Estimates, from a fitted model

# ML-estimated band gap [electron volts]; ML-estimated thermal conductivity λ [W m⁻¹ K⁻¹]; ML-estimated Debye temperature Θ_D [K]
Sm(GaS2)3: 2.7 1.1 290
Eu0.97Ba0.03S: 1.7 2.9 270
Sr3AlGa4N7: 2.8 3.4 460
K9Er2Br3Cl24: 3.4 0.57 160
TlBO3: 2.8 7.3 350
Zr0.29Ti0.71Se3Sn: 0.68 0.76 200
InO3V: 1.4 6.4 470
Ba2Na2Ta3S10: 1.5 0.78 230
SmZnTeO: 2.1 2.1 230
Ag4GeS4: 2.0 0.28 160
Cu2.1Zn0.92Mg0.1Ge0.77Si0.2Se4: 1.5 2.1 270
Ba2.7Ca0.3Ir2MgO9: 0.35 2.0 360
KSn3P3: 1.4 2.0 220
Pnnm In4Se2.6S0.4: 0.69 0.76 200
P4/mmm LaFe2ClO4: 2.0 4.3 370
MgTe1.9S0.1: 1.5 1.5 230
Cd0.74Hg0.26Se: 0.9 1.6 170
BaMg2As2: 1.5 4.9 320
K2Cd3(SnS4)2: 2.5 1.0 190
ZnSiAg2Te4: 1.6 0.69 180
Rb2SnBr5.74I0.26: 2.6 0.52 130
Sm1.84Pr0.16Be2GeO7: 5.6 3.2 530
KLi2F3: 11.7 4.3 490
GaAs0.99N0.01: 1.3 22 340
KHg2Br5: 3.1 0.35 110
MgAgSF: 2.9 1.6 320
Si0.98Ge0.02O2: 8.5 5.3 580
BaHo2Se4: 2.2 1.4 220
Ba2Sb2S5: 2.1 0.9 210
BaCs2Mo2O8: 4.4 1.2 210
TiSc3S6: 0.71 1.9 420
Zn0.99Cu0.01SbSO: 2.1 1.9 250